In place of calculations or measurements, all entries below give a machine-learned model's estimate of what the named method would yield. Some random noise has been added.

The surrogate hybrid DFT (HSE06) value of the association energy for neutral defects (positive if bound) for a substitutional Au atom adjacent to a substitutional Au atom (Au_Ge–Au_Ge) in Ge is about -0.1 eV.
In the case of an overlayer of Cu (111) on BaO-terminated BaZrO<sub>3</sub> (001) with S at 1/3 monolayer coverage at the buried interface (remark: not checked against measurements), the relaxed work of adhesion from surrogate DFT (r2SCAN) is 0.6 J/m².
When an interface holding H at 1/2 monolayer coverage between Cr (110) and NiGe (210) (remark: this method has passed no lab check, and failed one on pairs that react) is treated with surrogate r2SCAN+rVV10, the impurity-modified work of separation is about 2.43 J/m².
In the case of the Bi/Ge (111) heterointerface hosting substitutional Te on the Ge site (remark: an idealized interface), the bulk-to-interface transfer energy (dopant energy at the best interface site minus that in the semiconductor) from surrogate DFT (r2SCAN) is about -1.96 eV.
For the ZrSi<sub>2</sub>/SiGe (110) interface with interstitial N (remark: an idealized interface), surrogate DFT (r2SCAN) gives the dopant segregation energy as -2.4 eV.
Turning to the Nb (110)/polar orthorhombic hafnia-type HfO<sub>2</sub> (210) junction incorporating F at an areal density of 7.9 nm^-2 (remark: this method failed a lab check: a work of adhesion's change between two substrates), the surrogate r2SCAN+rVV10 film-substrate work of separation (including relaxation, with the impurity remaining on the surface where it is more stable) amounts to 1.27 J/m².
Within surrogate DFT (r2SCAN), the work of adhesion (energy per area to part the interface into relaxed surfaces, leaving the impurity where the energy is lower) for Ir (001) deposited over 2.5e14 atoms/cm² of O on ZrSiO<sub>4</sub> (100) (remark: not checked against measurements) comes to about 0.8 J/m².
